Values estimated by a neural network for known or invented materials (not calculations).

Formula  Space group  Theory  Result
tetragonal Ac1 Be2 N4 P1  I$\bar{4}$2m, tetragonal  ML-r²SCAN  phonon free energy at 200 K 91 meV atom⁻¹
monoclinic Ni2 O4 Ti1  P2/c, monoclinic  ML-r2SCAN+U and HSE06  highest LO frequency of the IR-active modes 759 cm-1